Surrogate-model predictions

## ScTe(101̄3) [P6₃/mmc] grown on Ge₂As₂Te₅(0001) [P3̄m1]
estimated r2SCAN+rVV10 results
remark: this method failed a lab check: work of separation
work of interfacial separation: 1.57 J m-2

## WC(101̄0) [P6̄m2] grown on RbCaF₃(100) [Pm3̄m]
estimated r2SCAN+rVV10 results
remark: this method failed a lab check: work of separation
work of interfacial separation: 0.38 J m-2

## Ni₂Si(001) [Pnma] grown on PdHg(111) [P4/mmm]
estimated r2SCAN+rVV10 results
work of interfacial separation: 3.23 J m-2

## TmOI(001) [P4/nmm] grown on V₂Se₉(110) [C2/c]
estimated r2SCAN+rVV10 results
work of interfacial separation: 0.15 J m-2